| Compound | Symmetry | Functional | Result |
|---|---|---|---|
| V4Cu5Ga | P-1 | ML-r2SCAN | ε2^inter(1 eV) 35 |
| VN(100) [Fm3̄m] on GaN(110) [F4̄3m] | - | ML-r2SCAN+rVV10 | interface dipole (ID) -0.8 eV |